Predictions of a model fitted to DFT (not first-principles results):

[ML-r2SCAN] CuSn2O5 (P2) (remark: without LO-TO splitting): highest phonon wavenumber at q = 0 (without LO–TO splitting) = 699 1/cm
[an ML model of a learned potential] a-SrO–SiO2–Al2O3 (67 mol% SrO, 29.9 mol% SiO2, 3.1 mol% Al2O3): mass density ρ_m = 3.9 g/cm^3